All results below come from a machine-learned surrogate that estimates what the named method would give; none is a calculation or measurement. Some random noise has been added.

The relaxed work of separation (impurity left on the energetically preferred surface) obtained with ML-DFT (r2SCAN) for the Sb(0001)/Sr-terminated SrMoO3(001) boundary decorated with Mn impurities at 1.0e15 cm⁻² (remark: not checked against measurements) is 1.0 J m-2.
For the relaxed film-substrate work of separation of the Rh(001)/ZrSiO4(101) interface after the addition of 6.8 atoms/nm² of H (remark: not checked against measurements), ML-DFT (r2SCAN) yields 0.91 J m-2.
In ML-DFT (r2SCAN), the relaxed interfacial work of separation associated with the Pt(001)/Pd2Si(11-21) junction incorporating 8.5 B atoms per square nanometre (remark: not checked against measurements) is 1.94 J m-2.
If you need the relaxed adhesion energy (work per area to split the interface, minimized over which surface keeps the impurity) for MgF2(110) coated with Ag(001), with 1/4 ML of O at the boundary (remark: not checked against measurements), ML-DFT (r2SCAN) gives 0.73 J m-2.
For the impurity-modified work of separation of Ir(001) deposited over an amount of H equivalent to 2/3 ML on NaF(001) (remark: this method failed a lab check: a work of adhesion's change between two substrates), ML-r²SCAN+rVV10 yields 0.5 J m-2.
Using ML-DFT (r2SCAN), we find that the relaxed adhesion energy (work per area to split the interface, minimized over which surface keeps the impurity) for the Rh(001)/MgGa2O4(001) interface with S at 0.90 monolayer coverage (remark: not checked against measurements) is 0.1 J m-2.
